Values estimated by a neural network for real and hypothetical materials.

ML-r2SCAN with HSE06 band edges run on TiSb/ZnS(001) (remark: this method failed a lab check) finished: electron barrier = 1.01 eV